Machine-learning estimates, not calculations

Compound & Theory & Remark & Work of interfacial separation [J m-2] \\
\hline
Sr$_{2}$Ge(100) with a Ta$_{2}$GaC(0001) overlayer & surrogate r²SCAN+rVV10 & this method failed a lab check: work of separation & 1.42 \\
TaO$_{2}$(110) with a Ta$_{2}$Se$_{3}$(10$\bar{1}$) overlayer & surrogate r²SCAN+rVV10 & - & 0.56 \\
Pm-3m SrTl(111) on Pnma Ni2Si(001) & surrogate r²SCAN+rVV10 & - & 2.34 \\
MnTe(10$\bar{1}$2) with a WSi$_{2}$(001) overlayer & surrogate r²SCAN+rVV10 & this method failed a lab check: work of separation & 1.27 \\
Co$_{2}$FeAl(110) with a Pd$_{4}$S(100) overlayer & surrogate r²SCAN+rVV10 & - & 3.76 \\
InSe(0001) [P6$_{3}$/mmc] with an IrGe(101) overlayer & surrogate r²SCAN+rVV10 & this method failed a lab check: work of separation & 0.37 \\
Cu$_{2}$GeTe$_{3}$(010) with a Nb$_{3}$Au(110) overlayer & surrogate r²SCAN+rVV10 & - & 2.77 \\
Pnma NdRhO3(100) on P63mc GaN(11-20) & surrogate r²SCAN+rVV10 & - & 2.02 \\
orthorhombic SrZrO$_{3}$(010) with a Cr(100) overlayer & surrogate r²SCAN+rVV10 & this method failed a lab check: work of separation & 1.92 \\
cubic CuI(100) with a TaMoN(001) overlayer & surrogate r²SCAN+rVV10 & this method failed a lab check: work of separation & 0.83 \\
Cu$_{2}$S(100) with a VIr$_{3}$(110) overlayer & surrogate r²SCAN+rVV10 & this method failed a lab check: work of separation & 2.43 \\
FeAl$_{6}$(001) with a HfRu(100) overlayer & surrogate r²SCAN+rVV10 & - & 5.05 \\